Machine-learning estimates (not calculations):

Calculations on the (210) surface of Pa4I4Br21Cl3 in P212121 with ML-r²SCAN+rVV10 yield a surface energy σ of 0.1 J/m2.

Calculations on a-Se68Sb22P10 with ML-r²SCAN+rVV10 (remark: a learned potential made the glass) yield a formation energy per atom of -0.1 eV per atom.

Calculations on the AgAlTe3Zn(10-1) surface in Cm (from the bulk band edges) with ML-HSE06 yield an E_vac − E_VBM of 5.3 eV.

Calculations on Sb(0001) on LiYF4(112) (scheelite structure) with ML-r²SCAN+rVV10 with HSE06 band edges yield a Schottky barrier height for electrons of 4.3 eV.